Estimates, from a fitted model

For each compound: ML-estimated volume modulus [GPa]; ML-estimated enthalpy of formation from the elements [eV/atom]; ML-estimated polycrystalline shear modulus [GPa]; ML-estimated atomic volume [Å³]; ML-estimated melting temperature [kelvin]
Mg2AgTe3: 38.9 -0.69 12 31 1200
NaCo3Zn2O8: 126 -1.37 49 10.5 1300
SrCl0.95Br0.05F: 55 -3.60 26 19.8 1300
Ca1.48Sm0.52CoO4: 128 -2.59 58 12.4 1700
CEr2Ge4N6 (P21/c): 117 -0.67 71 13.6 1500
TiCuF6: 16.3 -2.95 23 12.9 880
Ba3MoP0.15Nb0.85O8.5: 64 -2.95 35 15.6 1700
TmGa4Al8: 80 -0.20 39 17.8 930
FeRe2: 320 0.00 150 13.6 2300
Bi2CS: 37.2 0.12 17 24 830
Rb4P4: 18.9 -0.50 9 31 900
TeMnO4 (Pnma): 110 -1.53 52 12.4 1300
LiVCoO4: 100 -2.16 50 10.5 1300
SrLiF3: 79 -3.83 47 11.7 1200
YbGd2Sb2: 60 -1.19 32 29 2000
CoPbBrO (P63mc): 38.1 -0.93 16 21 1000